ML-HSE06 hybrid DFT predicts that ZrTa2C (I4/mmm, #139) has an estimated band gap of 0.0 eV.

ML-r2SCAN meta-GGA predicts that K2Cd2(SO4)3 (P212121, #19) has a CBM effective mass of 0.6 m₀.

ML-r2SCAN meta-GGA predicts that Na2CeScS4 (P2/m, #10) has an estimated band gap of 0.4 eV.

ML-r²SCAN+rVV10 predicts that titanium aluminum zirconium silicon oxide glass (Al/(Ti+Al+Zr+Si) = 0.19, Zr/(Ti+Al+Zr+Si) = 0.15, Si/(Ti+Al+Zr+Si) = 0.02) (remark: a learned potential made the glass) has a Young's modulus of elasticity of 132 GPa.